| Crystal | Space group | Theory | Elastic stiffness constant C11 [GPa] |
|---|---|---|---|
| Hf-Ni-Mg compound HfNiMg | Pnma, #62 | ML-DFT-r2SCAN | 144 |
| Cu9Si2Sn | P4/mmm, #123 | ML-DFT-r2SCAN | 209 |
| C15H14ClNO4 | P1, #1 | ML-r²SCAN+rVV10 | 18 |
| Sm2Te3O12 | C2/c, #15 | ML-DFT-r2SCAN | 195 |
| technetium cobalt palladium nitride Tc2CoPdN | P4/mmm, #123 | ML-DFT-r2SCAN | 469 |
| AlZnAsTe | R3m, #160 | ML-r²SCAN+rVV10 and r²SCAN | 114 |
| Th-Cu-Al compound ThCu5Al7 | Imm2, #44 | ML-DFT-r2SCAN | 227 |
| SrGa2Te2Se2 | Cccm | ML-r²SCAN+rVV10 | 73 |
| cesium potassium molybdenum oxide Cs3KMo3O11 | R3, #146 | ML-DFT-r2SCAN | 34 |
| MgSe6O13 | P321, #150 | ML-r²SCAN+U | 62 |
| Si3GeTe8 | R-3m, #166 | ML-r²SCAN+rVV10 | 84 |
| GeSn2 | Fm-3m, #225 | ML-DFT-r2SCAN | 81 |